Predictions of a model fitted to DFT for possibly hypothetical materials (not simulated directly).

- BaCa3Mn4Al4 in Amm2: ML-DFT (r2SCAN) shear modulus 28.8 GPa